VZr6I12 in R-3, (10-10) surface by ML-r²SCAN+rVV10 -> surface energy 0.2 J/m²
tetragonal K2CdI2F2 in I4/mmm, #139 by ML-DFT (r2SCAN) -> electronic contribution to the dielectric constant from r2SCAN 3.1
tetragonal Cd2Zr3O8 in I4/mcm, #140 by ML-r²SCANh -> static relative permittivity 24
SmRuGe in P4/nmm by ML-DFT (r2SCAN) -> free-carrier plasma frequency 3.3 eV